Properties predicted by machine learning for known or invented materials (not first-principles results):

With ML-r²SCAN with spin–orbit coupling, we obtain for ScCuSe$_{2}$ (C2/m, monoclinic) a spin splitting ΔE$_{VB}$ of 0.00 meV.

Calculations on C$_{16}$H$_{18}$Br$_{2}$Sn (P2$_{1}$, monoclinic) with ML-r²SCAN with spin–orbit coupling yield a spin splitting ΔE$_{VB}$ of 8.59 meV.

With ML-r²SCAN with spin–orbit coupling, we obtain for SnAlSr$_{2}$As (P2$_{1}$/m, monoclinic) a spin splitting ΔE$_{VB}$ of 0.00 meV.

With ML-r²SCAN with spin–orbit coupling, we obtain for Ca$_{2}$SbBr (C2/c, monoclinic) a spin splitting ΔE$_{VB}$ of 0.00 meV.

With ML-r²SCAN with spin–orbit coupling, we obtain for AgAs$_{2}$InS$_{5}$ (Cmc2$_{1}$, orthorhombic) a spin splitting ΔE$_{VB}$ of 1.05 meV.

Calculations on RbTlP2F12 (C2/c) with ML-r²SCAN with spin–orbit coupling yield a spin splitting ΔE$_{VB}$ of 0.00 meV.

Calculations on N12H24MgO2 (P-1) with ML-r²SCAN with spin–orbit coupling yield a spin splitting ΔE$_{VB}$ of 0.00 meV.

With ML-r²SCAN with spin–orbit coupling, we obtain for C12H12Cl3FN4O3S (P1) a spin splitting ΔE$_{VB}$ of 0.03 meV.

Calculations on Ga$_{2}$Se$_{2}$S (P2/m, monoclinic) with ML-r²SCAN with spin–orbit coupling yield a spin splitting ΔE$_{VB}$ of 0.00 meV.

Calculations on BiIClF (R3m) with ML-r²SCAN with spin–orbit coupling yield a spin splitting ΔE$_{VB}$ of 58.01 meV.

Calculations on Fe$_{3}$NaK$_{2}$F$_{12}$ (R-3m, rhombohedral) with ML-r²SCAN with spin–orbit coupling yield a spin splitting ΔE$_{VB}$ of 0.00 meV.

Calculations on ThLiCsBr$_{6}$ (P-31c, trigonal) with ML-r²SCAN with spin–orbit coupling yield a spin splitting ΔE$_{VB}$ of 0.00 meV.

With ML-r²SCAN with spin–orbit coupling, we obtain for AlGaCd$_{2}$Se$_{5}$ (Cmc2$_{1}$, orthorhombic) a spin splitting ΔE$_{VB}$ of 1.27 meV.

Calculations on CdLa$_{2}$O$_{4}$ (Cmce, orthorhombic) with ML-r²SCAN with spin–orbit coupling yield a spin splitting ΔE$_{VB}$ of 0.00 meV.

With ML-r²SCAN with spin–orbit coupling, we obtain for C20H12I2N2 (P-1) a spin splitting ΔE$_{VB}$ of 0.00 meV.

Calculations on Cs4Rb2Sn3PbBr8F6 (Cc) with ML-r²SCAN with spin–orbit coupling yield a spin splitting ΔE$_{VB}$ of 5.61 meV.

With ML-r²SCAN with spin–orbit coupling, we obtain for Ba6O5Te (C2/m) a spin splitting ΔE$_{VB}$ of 0.00 meV.

With ML-r²SCAN with spin–orbit coupling, we obtain for Cu$_{4}$TlRb$_{7}$Cs$_{4}$Te$_{8}$ (Aea2, orthorhombic) a spin splitting ΔE$_{VB}$ of 4.09 meV.

Calculations on Cu$_{2}$TiCO$_{5}$ (C2, monoclinic) with ML-r²SCAN with spin–orbit coupling yield a spin splitting ΔE$_{VB}$ of 3.93 meV.

Calculations on Fe$_{3}$Ge$_{2}$Si$_{3}$ (P-1, triclinic) with ML-r²SCAN with spin–orbit coupling yield a spin splitting ΔE$_{VB}$ of 0.00 meV.

Calculations on AgInS$_{2}$Te$_{8}$ (R-3m, rhombohedral) with ML-r²SCAN with spin–orbit coupling yield a spin splitting ΔE$_{VB}$ of 0.00 meV.

Calculations on ZrNa$_{6}$O$_{5}$ (I4mm, tetragonal) with ML-r²SCAN with spin–orbit coupling yield a spin splitting ΔE$_{VB}$ of 0.00 meV.

With ML-r²SCAN with spin–orbit coupling, we obtain for NaCu2SbS4 (I-42m) a spin splitting ΔE$_{VB}$ of 0.31 meV.

Calculations on Cu$_{2}$Rb$_{3}$CsP$_{2}$ (Pm, monoclinic) with ML-r²SCAN with spin–orbit coupling yield a spin splitting ΔE$_{VB}$ of 0.02 meV.